Output of a DFT surrogate for possibly hypothetical materials (not simulated directly)

* cobalt-calcium glass (71 at.% Co and 29 at.% Ca): ML-DFT (r2SCAN) (remark: a learned potential made the glass; the modulus is about 15% above a fully relaxed glass's) modulus of elasticity 60 GPa
* La/Ti-doped SiO2 glass (12 cation % La and 4 cation % Ti): ML-r2SCAN+rVV10 (remark: a learned potential made the glass) modulus of elasticity 63 GPa
* amorphous Co50Sb25Ni17B8: ML-DFT (r2SCAN) (remark: a learned potential made the glass; the modulus is about 15% above a fully relaxed glass's) modulus of elasticity 95 GPa
* amorphous Ni65Ca35 oxynitride with 38% N: ML-r2SCAN+rVV10 (remark: a learned potential made the glass) modulus of elasticity 84 GPa
* Si20.9Y17.8O47.2N14.1 glass: ML-r2SCAN+rVV10 (remark: a learned potential made the glass) modulus of elasticity 111 GPa
* Si35.5Lu3.1O33.2N28.3 glass: ML-r2SCAN+rVV10 (remark: a learned potential made the glass) modulus of elasticity 147 GPa
* germanium-silicon-selenium-sulfur glass (25 at.% Ge, 22 at.% Si, 11 at.% Se and 42 at.% S): ML-r2SCAN+rVV10 (remark: a learned potential made the glass) modulus of elasticity 23.0 GPa
* Fe5Ca2P3 glass: ML-DFT (r2SCAN) (remark: a learned potential made the glass; the modulus is about 15% above a fully relaxed glass's) modulus of elasticity 87 GPa
* zinc-tantalum-nitrogen-hydrogen glass (48 at.% Zn, 22 at.% Ta, 12 at.% N and 18 at.% H, 2.603 g/cm3): ML-r2SCAN+rVV10 (remark: a learned potential made the glass) modulus of elasticity 163 GPa
* iron-zirconium-silicon-phosphorus glass (69 at.% Fe, 3 at.% Zr, 24 at.% Si and 4 at.% P): ML-DFT (r2SCAN) (remark: a learned potential made the glass; the modulus is about 15% above a fully relaxed glass's) modulus of elasticity 159 GPa
* amorphous Al35Zn31In22Hf12 oxide: ML-r2SCAN+rVV10 (remark: a learned potential made the glass) modulus of elasticity 118 GPa
* Si-B-P-O glass (cation ratio Si:B:P = 44:43:13): ML-r2SCAN+rVV10 (remark: a learned potential made the glass) modulus of elasticity 43.9 GPa